Ba3USb4Pd3 (C2/c), Pd and Sb on each other's sites, charge: 0 | ML-r2SCAN+rVV10 | ΔE for site exchange of a nearby atom pair 1.88 eV
orthorhombic Ca2ZnIr2 (Immm, no. 71) | ML-r²SCAN | ΔHf -0.47 eV atom⁻¹
NaLiNi(AsO4)H (C2/c) | ML-r2SCAN+U | ΔHf -1.61 eV atom⁻¹
amorphous Hf81Si11Ti8 oxide | ML-r2SCAN+rVV10 (remark: a learned potential made the glass) | Young's modulus of elasticity 137 GPa